{"compound": "luberoite (Pt5Se4)", "system": "(001) surface", "method": "ML-RPBE", "RPBE adsorption energy of CO [eV]": -0.69}
{"compound": "tetragonal Ca2AlO3Cl", "space_group": "P4/nmm", "method": "ML-r2SCAN", "predicted band-gap energy [eV]": 4.78}